# Machine-learning estimates for known or invented materials

When Co(0001) on ThO2(110) (fluorite structure) is calculated with ML-r²SCAN+rVV10 (remark: this method failed a lab check), the ideal work of separation is 1.20 J m-2.
When In2Fe2Co3Cu3 in P4/mmm is calculated with ML-DFT-r2SCAN, the bulk modulus B0 is 141 GPa.
We ran ML-r²SCAN+U and HSE06 on NiInTeO6 in R-3 and found that its electronic part of the relative permittivity (εel) is 5.22.
We ran ML-DFT-r2SCAN on largely disordered Mg3Mo in contact with a-Al2O3, with 4.5 O/nm² at the interface (remark: a learned potential made the glass; this method failed a lab check) and found that its Φm,eff is 3.24 eV.
When glassy 60.2SiO2·13.6Al2O3·26.1TiO2 is calculated with ML-r²SCAN with HSE06's shift (remark: a learned potential made the glass; this method failed a lab check), the estimated optical gap E_opt from Tauc extrapolation is 4.56 eV.
We ran ML-r²SCAN+rVV10 on BaMg2S3 in Cmcm and found that its low-frequency dielectric constant is 13.8.
When glassy Ge58Te18S24 is calculated with ML-r²SCAN with HSE06's shift (remark: a learned potential made the glass; this method failed a lab check), the estimated optical gap E_opt from Tauc extrapolation is 0.45 eV.
We ran an ML model of a dielectric-dependent hybrid + SOC on a Pb0.5Ca0.5HfO3/BaSnO3 heterostructure, pseudomorphic on BaHf0.25Sn0.75O3(001) (remark: this method failed a lab check) and found that its conduction band step from the first layer to the second layer is -2.82 eV.
We ran ML-DD-RSH-CAM on a Li_{Ca} center in CaSO4 in Cmcm (remark: further charges may be stable) and found that its E(0/-) - E_VBM is 2.50 eV.
We ran ML-r²SCAN+rVV10 on BL SiAs (remark: this method failed a lab check) and found that its W_sep is 0.257 J m-2.
When glassy Al0.5B0.47Si0.03O0.773N0.494 is calculated with ML-r²SCAN+rVV10 (remark: a learned potential made the glass), the material density is 2.65 g/cc.
We ran ML-r²SCAN+rVV10 on SLi5Bi2 in Immm and found that its ΔHf is -0.76 eV per atom.